AuPd(212) surface in P4/mmm, No. 123 / ML-RPBE / ΔE_O (RPBE): 2.05 eV
Cu3Bi in Cmcm, (170) surface / ML-RPBE / ΔE_CO* (RPBE): -0.62 eV
Ti2ScC in P63/mmc, (10-10) surface / ML-RPBE / ΔE_N (RPBE): -2.87 eV
TiNa2P2(010) surface in Ibam, No. 72 / an ML model of the study of adsorption in HSE06 (starting from r²SCAN's structures) / E_ads of CO (HSE06): -0.32 eV
Ag2Ca8As7Te3 in Cm, (010) surface / an ML model of the study of adsorption in HSE06 (starting from r²SCAN's structures) / O adsorption energy (HSE06): -0.12 eV
In3Ag2Ba(110) surface in C2/m, No. 12 / ML-RPBE / ΔE_O (RPBE): -0.41 eV
alpha-MoB(112) surface / ML-r²SCAN / meta-GGA (r2SCAN) adsorption energy for *F: -0.84 eV
Al5PtZr(112) surface in P4/mmm, No. 123 / an ML model of the study of adsorption in HSE06 (starting from r²SCAN's structures) / H adsorption energy (HSE06): -0.62 eV
In3RuSc6(11-1) surface in P21/m, No. 11 / ML-RPBE / ΔE_O (RPBE): -3.21 eV
Sr5In2As in I4/mcm, (332) surface / an ML model of the study of adsorption in HSE06 (starting from r²SCAN's structures) / N adsorption energy (HSE06): -0.55 eV
WTi7Ge16(311) surface in P222, No. 16 / ML-RPBE / ΔE_C (RPBE): 2.39 eV
Mn2Sn4O(112) surface in I4/mmm, No. 139 / an ML model of the study of adsorption in HSE06 (starting from r²SCAN+rVV10's structures) / E_ads of CO (HSE06): -0.67 eV
Al2GaMn3(001) surface in P4/mmm, No. 123 / ML-RPBE / ΔE_H (RPBE): -0.33 eV
Fe21Ag19 in P1, (010) surface / ML-RPBE / ΔE_S (RPBE): -1.21 eV
PbGa(101) surface in P4/mmm, No. 123 / ML-RPBE / ΔE_OH* (RPBE): 0.09 eV
Mo10Cr5N16(210) surface in Pc, No. 7 / an ML model of the study of adsorption in HSE06 (starting from r²SCAN's structures) / H adsorption energy (HSE06): -0.96 eV
LaSbTe3(11-20) surface in R3m, No. 160 / ML-RPBE / ΔE_H (RPBE): 0.46 eV
BeSi2Ir7Pt(100) surface in Pnma, No. 62 / ML-RPBE / ΔE_N (RPBE): -0.25 eV
Ti8C3N4 in P4332, (211) surface / an ML model of the study of adsorption in HSE06 (starting from r²SCAN's structures) / C adsorption energy (HSE06): 0.78 eV
V12Ge2As9P6C15(11-20) surface in R-3, No. 148 / ML-r²SCAN / r²SCAN adsorption energy of OH: -1.47 eV
ZnSc4N2(130) surface in Cmcm, No. 63 / an ML model of the study of adsorption in HSE06+D4 (starting from r²SCAN's structures) / HSE06-D4 Ead of Cl: -3.24 eV
InPtNi4(100) surface in F-43m, No. 216 / ML-RPBE / ΔE_OOH* (RPBE): 3.44 eV
P10SeS7 in C2/m, (010) surface / ML-RPBE / ΔE_H (RPBE): 0.85 eV
Ti3ZrN4(041) surface in Cmmm, No. 65 / ML-RPBE / ΔE_H (RPBE): 0.00 eV